Surrogate-model predictions

Nb<sub>3</sub>B<sub>4</sub>(101) on top of TiO(001) by ML-predicted r2SCAN+rVV10 -> work of interfacial separation 3.31 J/m²
YP(100) on top of RuAs<sub>2</sub>(010) by ML-predicted r2SCAN+rVV10 (remark: this method failed a lab check: work of separation) -> work of interfacial separation 0.98 J/m²
Si(110) on top of Ca<sub>3</sub>WO<sub>6</sub>(001) by ML-predicted r2SCAN+rVV10 -> work of interfacial separation 1.61 J/m²
MnAs(10-10) on top of Ni<sub>3</sub>Sn<sub>4</sub>(20-1) by ML-predicted r2SCAN+rVV10 -> work of interfacial separation 1.66 J/m²
Zr(0001) on top of ZrSi<sub>2</sub>(001) by ML-predicted r2SCAN+rVV10 (remark: this method has passed no lab check, and failed one on pairs that react) -> work of separation (WoS) 3.91 J/m²
P4/nmm CuMnAs(100) on Pnma GeSe(100) by ML-predicted r2SCAN+rVV10 (remark: this method failed a lab check: work of separation) -> work of interfacial separation 0.99 J/m²
cubic NbN(100) on top of Mo<sub>3</sub>Ga(100) by ML-predicted r2SCAN+rVV10 -> work of interfacial separation 3.14 J/m²
V<sub>8</sub>N(100) on top of NbIr(110) by ML-predicted r2SCAN+rVV10 -> work of interfacial separation 5.58 J/m²